Estimates for ideal, clean interfaces

compound & method & work of separation [J m⁻²] \\
\hline
R32 Ni3Se2(11-20) on Pnnm CrB4(001) & ML-r2SCAN+rVV10 & 3.5 \\
Mo(110) [Im$\bar{3}$m]/TaAs$_{2}$(20$\bar{1}$) [C2/m] interface & ML-r2SCAN+rVV10 & 3.5 \\